Machine-learning estimates, not calculations

We ran estimated r2SCAN+rVV10 on P42/n Hf3Ge(100) on F-43m GaAs(100) (remark: this method failed a lab check: work of separation) and found that its work of separation is 3.1 J/m2. We ran estimated r2SCAN+rVV10 on the PtGe (001) [Pnma]/Pd2B (101) [Pnnm] interface and found that its work of separation is 2.27 J/m2. When the BaSnO3 (110) [Pm-3m]/CaZrO3 (001) [Pnma] interface is calculated with estimated r2SCAN+rVV10, the work of separation is 3.07 J/m2. When W (110) on top of FeB-type HfSi (111) is calculated with estimated r2SCAN+rVV10 (remark: this method has passed no lab check, and failed one on pairs that react), the work of separation is 4.43 J/m2. When the Nb (100) [Im-3m]/HgI2 (001) [P42/nmc] interface is calculated with estimated r2SCAN+rVV10 (remark: this method failed a lab check: work of separation), the work of separation is 2.18 J/m2. When the LaB6 (111) [Pm-3m]/SrCaSi (100) [Pnma] interface is calculated with estimated r2SCAN+rVV10 (remark: this method failed a lab check: work of separation), the work of separation is 1.03 J/m2. We ran estimated r2SCAN+rVV10 on the Nb4N5 (100) [I4/m]/PrOCl (001) [P4/nmm] interface (remark: this method failed a lab check: work of separation) and found that its work of separation is 0.65 J/m2. We ran estimated r2SCAN+rVV10 on the TbN (100) [Fm-3m]/IrF3 (10-14) [R-3c] interface and found that its work of separation is 3.27 J/m2.